Neural-network predictions.

Within ML-r2SCAN+rVV10 shifted to the HSE06 gap, Cs2CeAg2Se4 in C2/m is found to have a photovoltaic efficiency limit of a 0.5 μm film from direct optical transitions of 22.4 %.
Pd<sub>3</sub>Ir<sub>4</sub>NiMn<sub>8</sub>Sr<sub>8</sub> in P-4m2 was studied in ML-r2SCAN+rVV10, where its spin-orbit-corrected cohesive energy E<sub>coh</sub> equals 3.94 eV/atom.